Output of a DFT surrogate for known or invented materials (not simulated directly)

When Rh₅NiCo₂ (I4/mmm) is calculated with ML-r²SCAN, the current spin polarisation P is 3 %.